Machine-learning estimates, not calculations

Ti2O (10-10) (P-3m1) grown on Zr5Te4 (110) (I4/m); surrogate r²SCAN+rVV10; interface separation energy 2.53 J/m2
TaSi2 (10-11) (P6_422) grown on CdS (10-10) (P6_3mc); surrogate r²SCAN+rVV10 (remark: this method failed a lab check: work of separation); interface separation energy 1.12 J/m2
4H SiC (11-20) grown on RbI (100) (Fm-3m); surrogate r²SCAN+rVV10; interface separation energy 0.42 J/m2
CuAu3 (111) (Pm-3m) grown on Bi4Se3 (0001) (R-3m); surrogate r²SCAN+rVV10; interface separation energy 0.99 J/m2